Provenance: each value below was estimated by a machine-learned model emulating the named method, and none was calculated or measured. Some random noise has been added.

Turning to Ti(0001) on Ga-terminated Ti2GaC(0001) with C impurities at 5.3e14 cm⁻² where the two meet (remark: not checked against measurements), the ML-estimated r2SCAN work of separation amounts to 3.72 J m-2.
Density functional theory with ML-estimated r2SCAN puts the relaxed work of separation (cost per unit area of detaching the film, with the impurity on the more favourable face) for CoAl(110) deposited over 1.3e15 S atoms per square centimetre on B-terminated ScB2(0001) (remark: not checked against measurements) at about 0.92 J m-2.
The predicted impurity-modified work of separation for the Ru(0001)/baddeleyite-structured HfO2(-111) boundary decorated with S at a dose of 1.1e15 cm^-2 (remark: not checked against measurements), using ML-estimated r2SCAN, is 0.0 J m-2.
For Fe(110) on BaO-terminated BaSnO3(001) with 1.3e15 S atoms per square centimetre between them (remark: this method failed a lab check: a work of adhesion's change between two substrates), we find the ML-estimated r2SCAN+rVV10 work of adhesion (energy per area to part the interface into relaxed surfaces, leaving the impurity where the energy is lower) to be 0.3 J m-2.
For reference, the ML-estimated r2SCAN+rVV10 work of adhesion (energy per area to part the interface into relaxed surfaces, leaving the impurity where the energy is lower) for Bi(0001)/ThO2(111) with 6.6e14 Ti atoms per square centimetre between film and substrate (remark: this method failed a lab check: a work of adhesion's change between two substrates) is 1.0 J m-2.
The ML-estimated r2SCAN+rVV10 value of the separation energy per unit area (after relaxation, impurity kept on the side that minimizes the energy) for an interface holding 4.3 atoms of O per square nanometre between Pt(111) and MgGa2O4(001) (remark: this method failed a lab check: a work of adhesion's change between two substrates) is about 0.7 J m-2.
The ML-estimated r2SCAN+rVV10 result for the relaxed film-substrate work of separation of Y(0001) deposited over 4.5e14 B atoms per square centimetre on YF3(010) (remark: this method failed a lab check: a work of adhesion's change between two substrates) is 0.86 J m-2.
With exchange and correlation described by ML-estimated r2SCAN+rVV10, the relaxed adhesion energy (work per area to split the interface, minimized over which surface keeps the impurity) for Cr(110) on CaF2(111) with 5.9 atoms/nm² of Si trapped beneath the film (remark: this method failed a lab check: a work of adhesion's change between two substrates) is about 0.3 J m-2.
